These calculated values have been blurred a little, so none is exact.

Question: For the 2D heterostructure HfS$_3$/MoS$_2$, what is the conduction-band offset (HfS$_3$ minus MoS$_2$) in approximate r2SCAN+rVV10 with HSE06 band edges? Answer: -0.5 eV.
The predicted conduction-band offset (PbFI minus WTe$_2$) for PbFI on WTe2, using approximate r2SCAN+rVV10 with HSE06 band edges, is -0.98 eV.
Approximate r2SCAN+rVV10 with HSE06 band edges | the 2D heterostructure Sb$_2$Te$_2$Se/MoS$_2$ | conduction-band offset (Sb$_2$Te$_2$Se minus MoS$_2$) | about 0.0 eV
The table lists the approximate r2SCAN+rVV10 with HSE06 band edges conduction-band offset (MoSe$_2$ minus GeSe) for the 2D heterostructure MoSe$_2$/GeSe as -0.03 eV.
Note on the 2D heterostructure MgI$_2$/InSe: conduction-band offset (MgI$_2$ minus InSe) with approximate r2SCAN+rVV10 with HSE06 band edges is about 1.8 eV.
In the case of the 2D heterostructure Bi$_2$Te$_2$Se/antimonene (remark: unreliable, as it has next to no gap), the conduction-band offset (Bi$_2$Te$_2$Se minus antimonene) from approximate r2SCAN+rVV10 with HSE06 band edges is about -1.5 eV.
Within the approximate r2SCAN+rVV10 with HSE06 band edges approximation, the conduction-band offset (Mo$_{0.5}$W$_{0.5}$Te$_2$ minus WSe$_2$) for the 2D heterostructure Mo$_x$W$_{1-x}$Te$_2$ (x = 0.5)/WSe$_2$ takes the value -0.14 eV.
Result for the 2D heterostructure Mo$_x$W$_{1-x}$Te$_2$ (x = 0.5)/PtSeTe, approximate r2SCAN+rVV10 with HSE06 band edges level, conduction-band offset (Mo$_{0.5}$W$_{0.5}$Te$_2$ minus PtSeTe): about 0.12 eV.
Result for the 2D heterostructure GaSe/BiI$_3$, approximate r2SCAN+rVV10 with HSE06 band edges level, conduction-band offset (GaSe minus BiI$_3$): about 1.46 eV.
Property: conduction-band offset (BN minus BiOCl); system: BN on BiOCl; approximate r2SCAN+rVV10 with HSE06 band edges value: about 4.12 eV.
The conduction-band offset (SnSb$_2$Te$_4$ minus Bi$_2$Se$_3$) obtained with approximate r2SCAN+rVV10 with HSE06 band edges for the 2D heterostructure SnSb$_2$Te$_4$/Bi$_2$Se$_3$ (remark: unreliable, as it has next to no gap) is about 0.6 eV.
For the conduction-band offset (BiClTe minus WSeTe) for the 2D heterostructure BiClTe/WSeTe, the approximate r2SCAN+rVV10 with HSE06 band edges value is -1.47 eV.
The approximate r2SCAN+rVV10 with HSE06 band edges conduction-band offset (ZrSe$_2$ minus Mo$_{0.75}$W$_{0.25}$Se$_2$) for ZrSe2 on Mo0.75W0.25Se2 is about -1.66 eV.
Using approximate r2SCAN+rVV10 with HSE06 band edges, we find that the conduction-band offset (In$_2$Se$_3$-tet minus GeS) for In2Se3-tet on GeS is -1.0 eV.
Approximate r2SCAN+rVV10 with HSE06 band edges puts the conduction-band offset (Bi$_2$Se$_3$ minus antimonene) for the 2D heterostructure Bi$_2$Se$_3$/antimonene (remark: unreliable, as it has next to no gap) at about -1.95 eV.
Modelling SnS2 on GeI2 with approximate r2SCAN+rVV10 with HSE06 band edges, one finds that the conduction-band offset (SnS$_2$ minus GeI$_2$) is -1.4 eV.
